The numbers that follow are not calculations or measurements: all are machine-learned estimates of what the specified method would give. Some random noise has been added.

Property: defect binding energy (pair and separate parts all uncharged, positive means bound); system: an extra Li atom between lattice sites in the first coordination shell of substitutional Ba on the W site in bulk 2H-WSe2; estimated HSE06 value: 1.48 eV.
The estimated r2SCAN+rVV10 relaxed work of separation (impurity left on the energetically preferred surface) for Ru(0001) on BaO-ended cubic perovskite-type BaSnO3(001) with Mg at a dose of 7.9e14 cm^-2 where the two meet (remark: this method failed a lab check: a work of adhesion's change between two substrates) is 1.2 J/m2.
For Si (Fd-3m) containing B at an interstitial site and a single Ta atom replacing Si as nearest neighbours, the pair binding energy (neutral charge states, negative if unbound) at the estimated HSE06 level of theory is 1.8 eV.
The estimated HSE06 pair stabilization energy (energy saved by combining two neutral defects into a neutral complex) for a pair of adjacent defects in zinc-blende AlAs comprising an interstitial Cu atom and a single Ta interstitial is 0.7 eV.
The table lists the estimated HSE06 total binding energy (energy released on assembling the neutral cluster from isolated neutral defects) for a single Bi3V defect in silicon as about 5.5 eV.
